ML estimates for materials that may not exist:

* BaAu2O4 (I41/a), N on O's site: ML-HSE (remark: further charges may be stable) transition level above valence band (+1/0) 0.30 eV
* CuLa$_3$SiS$_7$ (#173), zirconium substitutional on lanthanum: ML-HSE (remark: further charges may be stable) transition level above valence band (+1/0) 2.02 eV
* CaSc2(SeO3)4 (P-1), O vacancy: ML-HSE (remark: further charges may be stable) transition level above valence band (+1/0) 2.48 eV
* zinc orthotitanate (Zn$_2$TiO$_4$) (#95), aluminum substitutional on zinc: ML-r2SCAN with HSE06 band edges (remark: further charges may be stable) transition level above valence band (+1/0) 3.59 eV
* Ag$_{10}$Si$_4$O$_{13}$ (#2), strontium substitutional on silver: ML-r2SCAN with HSE06 band edges (remark: further charges may be stable) transition level above valence band (+1/0) 1.59 eV
* GdKPo$_2$ (#166), selenium substitutional on gadolinium: ML-HSE (remark: further charges may be stable) transition level above valence band (+1/0) 0.40 eV
* double perovskite barium indium niobate, lanthanum substitutional on barium: ML-HSE (remark: further charges may be stable) transition level above valence band (+1/0) 4.38 eV
* InCdAsS (#160), sulfur-on-arsenic antisite defect: ML-r2SCAN+rVV10 with HSE06 band edges (remark: further charges may be stable) transition level above valence band (+1/0) 0.88 eV
* SnC3O8 (Immm), interstitial C: ML-DD-RSH-CAM (remark: further charges may be stable) transition level above valence band (+1/0) 5.06 eV
* W$_2$MoSn$_6$O$_{21}$ (#11), rhenium substitutional on molybdenum: ML-r2SCAN with HSE06 band edges (remark: further charges may be stable) transition level above valence band (+1/0) 2.12 eV
* Al$_4$C$_2$TeS (#82), hydrogen substitutional on tellurium: ML-r2SCAN with HSE06 band edges (remark: further charges may be stable) transition level above valence band (+1/0) 1.63 eV
* InCd$_2$AgSe$_4$ (#121), samarium substitutional on cadmium: ML-HSE (remark: further charges may be stable; 4f levels left out) transition level above valence band (+1/0) 1.20 eV
* kesterite SnZnCuAgSe$_4$, strontium substitutional on silver: ML-DD-RSH-CAM (remark: further charges may be stable) transition level above valence band (+1/0) 1.01 eV
* Ba2MgAs2 (Cmc21), Ce on Ba's site: ML-r2SCAN+rVV10 with HSE06 band edges (remark: further charges may be stable) transition level above valence band (+1/0) 1.34 eV
* LuTaO4 (C2/c), W on Ta's site: ML-HSE (remark: further charges may be stable) transition level above valence band (+1/0) 3.78 eV
* V$_2$Zn$_4$O$_9$ (#4), tungsten substitutional on vanadium: ML-DD-RSH-CAM (remark: further charges may be stable) transition level above valence band (+1/0) 3.94 eV
* ZnMgSe$_2$ (#156), aluminum substitutional on magnesium: ML-DD-RSH-CAM (remark: further charges may be stable) transition level above valence band (+1/0) 3.48 eV
* GaMgF$_5$ (#20), selenium substitutional on fluorine: ML-r2SCAN with HSE06 band edges (remark: further charges may be stable) transition level above valence band (+1/0) 3.80 eV
* AlZn$_2$AgS$_4$ (#121), fluorine substitutional on sulfur: ML-DD-RSH-CAM (remark: further charges may be stable) transition level above valence band (+1/0) 3.05 eV
* Sc$_2$Ba$_3$N$_4$ (#15), nitrogen-on-barium antisite defect: ML-DD-RSH-CAM (remark: further charges may be stable) transition level above valence band (+1/0) 1.05 eV
* GaLaLi$_2$O$_4$ (#121), interstitial oxygen: ML-r2SCAN with HSE06 band edges (remark: further charges may be stable) transition level above valence band (+1/0) 0.90 eV
* AlGaAs$_2$ (#26), interstitial arsenic: ML-r2SCAN with HSE06 band edges (remark: further charges may be stable) transition level above valence band (+1/0) 0.67 eV
* magnesium germanium nitride (MgGeN$_2$) (#33), interstitial nitrogen: ML-HSE (remark: further charges may be stable) transition level above valence band (+1/0) 1.47 eV
* MgGa2GeN4 (I-42m), Ge vacancy: ML-r2SCAN with HSE06 band edges (remark: further charges may be stable) transition level above valence band (+1/0) 2.05 eV
* carbon (C) (#227), substitutional oxygen: ML-r²SCAN (remark: further charges may be stable) transition level above valence band (+1/0) 2.16 eV
* NbCu$_2$KSe$_4$ (#40), magnesium substitutional on copper: ML-r2SCAN+rVV10 with HSE06 band edges (remark: further charges may be stable) transition level above valence band (+1/0) 1.49 eV
* K4FeTe3 (Cmc21), K on Fe's site: ML-r2SCAN with HSE06 band edges (remark: further charges may be stable) transition level above valence band (+1/0) 0.66 eV
* Ga$_3$TeNO$_6$ (#2), nitrogen vacancy: ML-HSE (remark: further charges may be stable) transition level above valence band (+1/0) 2.47 eV
* Ag$_4$Rb$_2$S$_3$ (#12), strontium substitutional on rubidium: ML-HSE (remark: further charges may be stable) transition level above valence band (+1/0) 0.86 eV
* aluminium arsenate (AlAsO$_4$) (#2), arsenic-on-aluminum antisite defect: ML-r2SCAN with HSE06 band edges (remark: further charges may be stable) transition level above valence band (+1/0) 2.40 eV
* 2H delafossite silver aluminum oxide, silicon substitutional on aluminum: ML-HSE (remark: further charges may be stable) transition level above valence band (+1/0) 2.75 eV
* As$_4$ON$_6$ (#58), interstitial oxygen: ML-r2SCAN with HSE06 band edges (remark: further charges may be stable) transition level above valence band (+1/0) 1.20 eV